Formula; Theory; Mass density [g/cm^3]
amorphous As16Ge22Te54Se8; an ML model of a learned potential; 5.12
a-Si–Sb–S (26 at.% Si, 20 at.% Sb and 54 at.% S); an ML model of a learned potential; 2.54